Machine-learning estimates, not calculations

cubic NiAl(110) on top of cubic ZrRh3(110)
functional: surrogate r2SCAN+rVV10
interface separation energy: 4.36 J m-2

P-31m SrSb2O6(11-20) on R-3m GaGeTe(0001)
functional: surrogate r2SCAN+rVV10
interface separation energy: 0.34 J m-2

orthorhombic RuB2(110) on top of orthorhombic Cr3C2(001)
functional: surrogate r2SCAN+rVV10
interface separation energy: 4.67 J m-2

rock-salt NaH(100) on top of rhombohedral AlF3(01-12)
functional: surrogate r2SCAN+rVV10
interface separation energy: 0.29 J m-2

rock-salt HoS(100) on top of rhombohedral CuRhO2(01-12)
functional: surrogate r2SCAN+rVV10
remark: this method failed a lab check: work of separation
interface separation energy: 2.41 J m-2

fluorite-structured CdF2(110)/Os(0001) interface
functional: surrogate r2SCAN+rVV10
remark: this method failed a lab check: a work of adhesion's change between two substrates
work of interfacial separation per unit area: 1.28 J m-2

rock-salt LiF(100) on top of rhombohedral SnSb2Te4(0001)
functional: surrogate r2SCAN+rVV10
interface separation energy: 0.2 J m-2

Fd-3m Ca2Nb2O7(110) on C2/m In2Si2O7(010)
functional: surrogate r2SCAN+rVV10
interface separation energy: 0.91 J m-2

hexagonal Ru(0001) on top of fcc Pd(110)
functional: surrogate r2SCAN+rVV10
interface separation energy: 3.96 J m-2

rock-salt HoN(100) on top of monoclinic Y2SiO5(20-1)
functional: surrogate r2SCAN+rVV10
interface separation energy: 1.02 J m-2

post-perovskite CaPtO3(010) on top of cubic PbS(111)
functional: surrogate r2SCAN+rVV10
interface separation energy: 2.31 J m-2

Pnma PtSi(101) on R-3m Sb2Te2Se(0001)
functional: surrogate r2SCAN+rVV10
remark: this method failed a lab check: work of separation
interface separation energy: 0.82 J m-2

hexagonal Mn5Ge3(10-10) on top of cubic BeS(110)
functional: surrogate r2SCAN+rVV10
remark: this method failed a lab check: work of separation
interface separation energy: 0.8 J m-2

tetragonal TiGa3(001) on top of trigonal BaSb2O6(10-12)
functional: surrogate r2SCAN+rVV10
remark: this method failed a lab check: work of separation
interface separation energy: 2.18 J m-2

fcc Rh(100) on top of orthorhombic AlInN2(010) [wurtzite (10-10)]
functional: surrogate r2SCAN+rVV10
remark: this method failed a lab check: work of separation
interface separation energy: 3 J m-2

C15 ScNi2(100) on top of cubic PbTe(100)
functional: surrogate r2SCAN+rVV10
remark: this method failed a lab check: work of separation
interface separation energy: 1.97 J m-2